Surrogate-model predictions

{"formula": "rhombohedral BaSiF6(10-10) on top of cubic BaS(100)", "xc": "surrogate r²SCAN+rVV10", "work of separation [J/m²]": 0.31}
{"formula": "tetragonal HfH2(112) on top of cubic TiNiSn(110)", "xc": "surrogate r²SCAN+rVV10", "remark": "this method failed a lab check: work of separation", "work of separation [J/m²]": 2.55}
{"formula": "Cmcm CaTi2O4(010) on Fd-3m LaNi2(111)", "xc": "surrogate r²SCAN+rVV10", "work of separation [J/m²]": 2.02}
{"formula": "orthorhombic Ag2SeO4(011) on top of rhombohedral CuAlO2(01-12)", "xc": "surrogate r²SCAN+rVV10", "work of separation [J/m²]": 1.13}
{"formula": "tetragonal TaBO4(110) on top of tetragonal K2UO4(001)", "xc": "surrogate r²SCAN+rVV10", "work of separation [J/m²]": 0.4}
{"formula": "cubic Cs(110) on top of hexagonal Nb5N6(10-10)", "xc": "surrogate r²SCAN+rVV10", "work of separation [J/m²]": 0.95}
{"formula": "hexagonal Sc5Si3(0001) on top of cubic SnTe(111)", "xc": "surrogate r²SCAN+rVV10", "remark": "this method failed a lab check: work of separation", "work of separation [J/m²]": 2.09}
{"formula": "P4/nmm ZrSiS(001) on Fm-3m AcH2(111)", "xc": "surrogate r²SCAN+rVV10", "work of separation [J/m²]": 1.34}
{"formula": "Pnma TiSi(110) on Pnma Ni2Si(001)", "xc": "surrogate r²SCAN+rVV10", "work of separation [J/m²]": 3.78}
{"formula": "hexagonal V2AlC(0001) on top of orthorhombic Si2N2O(110)", "xc": "surrogate r²SCAN+rVV10", "remark": "this method failed a lab check: work of separation", "work of separation [J/m²]": 2.93}
{"formula": "Pm-3m CoAl(100) on P-3m1 La2O2S(01-11)", "xc": "surrogate r²SCAN+rVV10", "remark": "this method failed a lab check: work of separation", "work of separation [J/m²]": 2.21}
{"formula": "hexagonal PbI2(0001) on top of cubic NaF(100)", "xc": "surrogate r²SCAN+rVV10", "work of separation [J/m²]": 0.18}
{"formula": "Rh(001) on BaO(001) (rock salt structure)", "xc": "surrogate r²SCAN+rVV10", "remark": "this method failed a lab check: a work of adhesion's change between two substrates", "work of separation [J/m²]": 1.32}
{"formula": "Im-3m Cr(110) on P-3m1 CaCd2P2(10-11)", "xc": "surrogate r²SCAN+rVV10", "remark": "this method failed a lab check: work of separation", "work of separation [J/m²]": 2.21}
{"formula": "trigonal ZrTe2(0001) on top of cubic SrF2(111)", "xc": "surrogate r²SCAN+rVV10", "remark": "this method failed a lab check: work of separation", "work of separation [J/m²]": 0.27}
{"formula": "cubic Co2FeAl(111) on top of orthorhombic ScSi(111)", "xc": "surrogate r²SCAN+rVV10", "work of separation [J/m²]": 3.55}
{"formula": "Fd-3m YPt2(111) on Pm-3m TiIr3(100)", "xc": "surrogate r²SCAN+rVV10", "work of separation [J/m²]": 4.49}
{"formula": "Cmcm ScGe(001) on P-6m2 WN(10-10)", "xc": "surrogate r²SCAN+rVV10", "work of separation [J/m²]": 1.79}
{"formula": "cubic YAg(110) on top of monoclinic Cu2GeS3(010)", "xc": "surrogate r²SCAN+rVV10", "remark": "this method failed a lab check: work of separation", "work of separation [J/m²]": 2.45}
{"formula": "hexagonal Tm(10-10) on top of TiO2(100) (P42/mnm)", "xc": "surrogate r²SCAN+rVV10", "remark": "this method failed a lab check: work of separation", "work of separation [J/m²]": 3.01}
{"formula": "tetragonal Hf3Si2(110) on top of tetragonal HfH2(112)", "xc": "surrogate r²SCAN+rVV10", "work of separation [J/m²]": 2.95}
{"formula": "orthorhombic BaPd(010) on top of cubic ScPt(110)", "xc": "surrogate r²SCAN+rVV10", "work of separation [J/m²]": 1.38}
{"formula": "tetragonal SrGa4(101) on top of cubic K2S(110)", "xc": "surrogate r²SCAN+rVV10", "remark": "this method failed a lab check: work of separation", "work of separation [J/m²]": 0.79}
{"formula": "P4/mmm FePd(001) on P-3c1 Mg4Nb2O9(0001)", "xc": "surrogate r²SCAN+rVV10", "remark": "this method failed a lab check: work of separation", "work of separation [J/m²]": 1.51}